Machine-learning estimates, not calculations

According to ML-HSE, the Nb_Zr–P_O pair in monoclinic ZrO2 has an Eb (positive if bound) for Nb_Zr^+ + P_O^5+ ⇌ (Nb_Zr–P_O)^6+ of -0.46 eV.

At the ML-HSE level, the F_O–P_Zr pair in ordered Hf0.5Zr0.5O2 (Pc) (ordered alloy phase) (remark: shallow levels aren't counted) shows an ε(0/2-) − Ev of 4.78 eV.

According to ML-estimated HSE, the S_Si–Te_C pair in beta-SiC has an Eb (positive if bound) for S_Si^2+ + Te_C^2+ ⇌ (S_Si–Te_C)^4+ of -1.82 eV.

According to surrogate HSE, the Si_O–Sn_Al pair in alpha-Al2O3 has an Eb (positive if bound) for Si_O^- + Sn_Al^+ ⇌ (Si_O–Sn_Al)^0 of 1.82 eV.

According to ML-predicted r²SCAN, Fe migration by the interstitial mechanism in SnO (P4/nmm) (tetragonal, charge +2) has a migration barrier of 0.62 eV.

According to ML-HSE, the Cd_Hf–In_Hf pair in monoclinic HfO2 (P21/c) (remark: shallow levels aren't counted) has an ε(+/0) − Ev of 0.29 eV.

At the ML-predicted HSE level, the Hf_Ga–Na_Ga pair in hexagonal GaN shows an Eb (positive if bound) for Fermi energy at mid-gap of 1.09 eV.

According to ML-HSE, the S_O–K_i pair in beta-Ga2O3 (C2/m) has an Eb (positive if bound) for S_O^2+ + K_i^+ ⇌ (S_O–K_i)^3+ of -0.51 eV.

At the surrogate HSE level, As on N's site next to interstitial H in BN (F-43m) shows an Eb (positive if bound) for Fermi energy at the valence band edge of -0.38 eV.

According to surrogate r²SCAN, Zr interstitial migration in zincblende ZnS (F-43m) (+4 charge state) has a migration barrier of 1.77 eV.

At the surrogate r²SCAN level, H interstitial migration in rutile SnO2 (P42/mnm) (-1 charge state) shows a migration barrier of 0.76 eV.

According to ML-estimated HSE, the Y_In–V_In pair in cubic InP (F-43m) (remark: shallow levels aren't counted) has an ε(2-/3-) − Ev of 1.01 eV.